Learned estimates of DFT results for possibly hypothetical materials.

## TlGeSe$_3$ [I222]
ML-r²SCAN results
high-frequency dielectric constant: 7.7